Approximate values: calculated results with some random noise added.

Note that the approximate DFT-HSE06 complex binding energy (positive = bound) for neutral defects for Sn on In's site next to Zn on In's site in zinc-blende InP (F-43m) is 1.80 eV.
This section concerns an oxygen divacancy (V(O)–V(O)) in rutile GeO2, whose complex binding energy (positive = bound) for neutral defects in approximate DFT-HSE06 is about 1.04 eV.
The predicted complex binding energy (positive = bound) for neutral defects for the Si-vacancy pair (Si(In)–V(In)) in bixbyite In2O3 (Ia-3), using approximate DFT-HSE06, is about 2.09 eV.
In the approximate DFT-HSE06 description of Zn on Ga's site next to a vacancy of As in zinc-blende GaAs (F-43m) (remark: v_As can rearrange into a lower defect), the complex binding energy (positive = bound) for neutral defects is about 1.7 eV.
